Learned estimates of DFT results for possibly hypothetical materials (not simulated directly):

a-Ga0.8Ti0.2O1.6–4H-SiC interface | ML-r2SCAN with hybrid band edges (remark: a learned potential made the glass; this method failed a lab check) | CBO (Ga0.8Ti0.2O1.6 minus 4H-SiC): -0.3 eV
Cs2SrSb2 (space group No. 63), temperature: 300 | ML-r2SCAN+rVV10 | Tr(κL)/3 of the isotopically pure material at 300 K (BTE, r2SCAN functional): 0.5 W/m·K
Ce(AsS4)Br (space group Pnma) | ML-r2SCAN meta-GGA | static relative permittivity: 14
CsLiSe (space group No. 129), at 300 K | ML-r2SCAN meta-GGA | kL (no isotope scattering): 1.7 W/m·K
Zn4GaAl (space group P-6m2) | ML-r2SCAN meta-GGA | bare plasma frequency ωpl: 9.3 eV
Li8ThTlHO8 (space group No. 14) | ML-r2SCAN meta-GGA | estimated bandgap energy: 2.7 eV
Hf12Co5In (space group Immm) | ML-r2SCAN meta-GGA | estimated bandgap energy: 0.0 eV
crystalline Mo3AlC4 on amorphous HfO2 | ML-r2SCAN meta-GGA (remark: a learned potential made the glass; this method failed a lab check) | Φm,eff: 4.0 eV
Ba2ZnAg2Hg2Pd10 (space group R3) | ML-r2SCAN meta-GGA | shear modulus: 29 GPa
MgMn2Ga (space group No. 139) | ML-HSE06 hybrid DFT | estimated bandgap energy: 0.0 eV
AgIn3 (space group No. 221) | ML-r2SCAN meta-GGA | enthalpy of formation: 0.0 eV/atom
SrHf3CN3 (space group I4/mmm), (001) surface | ML-RPBE | DFT (RPBE) adsorption energy for S*: -1.9 eV
Y6SbS4 (2 0 -1) surface (space group No. 12) | an ML model of the study of adsorption in HSE06 (starting from r2SCAN's structures) | ΔE_H* (HSE06): -1.1 eV
RbCaSrInSe4 (space group Imma) | ML-r2SCAN meta-GGA | enthalpy of formation: -1.7 eV/atom
crystalline AlLa/a-Al2O3, with 4.5 O/nm² at the interface | ML-r2SCAN meta-GGA (remark: a learned potential made the glass) | work of adhesion Wad for rigid separation: 2.6 J m-2
SnBi2S4 in bilayer form | ML-r2SCAN+rVV10 (remark: this method failed a lab check) | interlayer separation energy: 0.28 J m-2